amorphous Ni₀.₇₈N₀.₁₇Mo₀.₀₅
functional: ML-DFT (r2SCAN)
remark: a learned potential made the glass
per-atom formation energy: 0.1 eV/atom

amorphous Bi₀.₆₆Al₀.₂₁Zn₀.₁₃O₁.₄₃
functional: ML-r2SCAN+rVV10
remark: a learned potential made the glass
per-atom formation energy: -1.7 eV/atom

amorphous Si₀.₄₃As₀.₂₉Te₀.₂₈
functional: ML-r2SCAN+rVV10
remark: a learned potential made the glass
per-atom formation energy: 0.1 eV/atom

amorphous silicon boron aluminum oxynitride (B/(Si+B+Al) = 0.24, Al/(Si+B+Al) = 0.18, N/(N+O) = 0.24)
functional: ML-r2SCAN+rVV10
remark: a learned potential made the glass
per-atom formation energy: -2.4 eV/atom

amorphous Hf74Co13Bi13 oxide
functional: ML-r2SCAN+rVV10
remark: a learned potential made the glass
per-atom formation energy: -3.3 eV/atom

amorphous Ge42Mg22Zn19Al17 oxide
functional: ML-r2SCAN+rVV10
remark: a learned potential made the glass
per-atom formation energy: -2.2 eV/atom

amorphous As58Ge15Sn27
functional: ML-r2SCAN+rVV10
remark: a learned potential made the glass
per-atom formation energy: 0.0 eV/atom

amorphous Ti₀.₄₈Ta₀.₃₂Zr₀.₂O₂.₁₆
functional: ML-r2SCAN+rVV10
remark: a learned potential made the glass
per-atom formation energy: -3.3 eV/atom